Machine-learning estimates, not calculations

When Co migration by the interstitial mechanism in Al2O3 (C2/m) (θ-phase, charge +1) is calculated with estimated HSE06, the migration barrier is 0.27 eV. We ran ML-estimated HSE06 on a substitutional Pd dopant complexed with Mn at an interstitial site in diamond cubic silicon and found that its binding energy (positive if they attract) (between neutral defects) is 1.56 eV. We ran ML-estimated HSE06 on a K-on-Zr substitution complexed with a K-on-Zr substitution in monoclinic zirconia (P2₁/c) (remark: shallow levels aren't counted) and found that its transition level above valence band (+1/0) is 0.79 eV. When N on B's site next to interstitial Cl in h-BN (P63/mmc) is calculated with surrogate HSE06, the binding energy (positive if they attract) (N_B(0) + Cl_i(0) → N_B–Cl_i(0)) is 3 eV. We ran ML-estimated HSE06 on a P-on-O substitution complexed with Na at an interstitial site in α-quartz silica (remark: shallow levels aren't counted) and found that its transition level above valence band (+2/+1) is 1.65 eV. When diffusion of the Se_Te-V_Te complex in zinc blende ZnTe (F4̄3m) (doubly positive) is calculated with ML-r²SCAN, the migration barrier is 1.51 eV. When Br on N's site next to Mo on Al's site in wurtzite AlN (P63mc) is calculated with ML-estimated HSE06, the binding energy (positive if they attract) (Br_N(0) + Mo_Al(0) → Br_N–Mo_Al(0)) is 2.02 eV. When a Cd-on-Sc substitution complexed with an O vacancy in C-type scandium oxide is calculated with ML-HSE06 (remark: shallow levels aren't counted), the transition level above valence band (0/-1) is 4.1 eV. We ran estimated r²SCAN on interstitial As diffusion in hexagonal lanthanum oxide (P3̄m1) (singly positive) and found that its migration barrier is 1.11 eV. When a Si-on-Zn substitution complexed with Cl at an interstitial site in zinc blende ZnS is calculated with ML-HSE06, the binding energy (positive if they attract) (between neutral defects) is 2 eV. We ran ML-predicted HSE06 on H at an interstitial site complexed with Mn at an interstitial site in zinc blende gallium arsenide (remark: shallow levels aren't counted) and found that its transition level above valence band (+1/0) is 0.63 eV. We ran ML-predicted HSE06 on Ba on In's site next to W on In's site in zinc-blende InP (F-43m) and found that its binding energy (positive if they attract) (Fermi level at mid-gap) is 0.79 eV. We ran ML-estimated r²SCAN on diffusion of the Br_Au-V_Au complex in fcc gold (Fm3̄m) and found that its migration barrier is 0.58 eV. We ran ML-predicted r²SCAN on interstitial vanadium diffusion in rutile tin dioxide (P4₂/mnm) (doubly positive) and found that its migration barrier is 0.95 eV. When an Y-on-Ti substitution complexed with a Zr-on-Ti substitution in anatase (titanium dioxide) is calculated with surrogate HSE06, the binding energy (positive if they attract) (Y_Ti(0) + Zr_Ti(0) → Y_Ti–Zr_Ti(0)) is -0.06 eV. When a C-on-Ge substitution complexed with Fe at an interstitial site in rutile germanium dioxide (P4₂/mnm) is calculated with ML-estimated HSE06 (remark: shallow levels aren't counted), the transition level above valence band (+2/+1) is 2.33 eV. We ran estimated HSE06 on a Ta-on-Y substitution complexed with a Zn-on-Y substitution in cubic yttrium oxide (Ia3̄) (remark: shallow levels aren't counted) and found that its transition level above valence band (+1/0) is 4.68 eV. We ran ML-predicted HSE06 on an Ag-on-Hf substitution complexed with a S-on-O substitution in monoclinic hafnium oxide (remark: shallow levels aren't counted) and found that its transition level above valence band (+3/+1) is 1.62 eV. We ran ML-HSE06 on a Zr-on-Zn substitution complexed with Cr at an interstitial site in sphalerite zinc selenide (remark: shallow levels aren't counted) and found that its transition level above valence band (+3/+2) is 0.68 eV. We ran estimated HSE06 on Mn migration by the interstitial mechanism in BAs (F-43m) (zinc-blende, charge +1) and found that its migration barrier is 1.85 eV. We ran ML-HSE06 on a Be-on-Ga substitution complexed with a Nb-on-Ga substitution in wurtzite gallium nitride and found that its binding energy (positive if they attract) (Be_Ga(-1) + Nb_Ga(0) → Be_Ga–Nb_Ga(-1)) is 0.17 eV. We ran estimated HSE06 on a Li-on-Ga substitution complexed with a Te-on-O substitution in monoclinic gallium oxide (remark: shallow levels aren't counted) and found that its transition level above valence band (+4/+2) is 1.43 eV. When a Hf-on-Be substitution complexed with an O vacancy in wurtzite beryllium oxide is calculated with surrogate HSE06 (remark: shallow levels aren't counted), the transition level above valence band (+4/+2) is 2.11 eV. When interstitial Ru diffusion in bulk 2H-molybdenum disulfide (P6₃/mmc) (singly positive) is calculated with ML-r²SCAN, the migration barrier is 1.31 eV.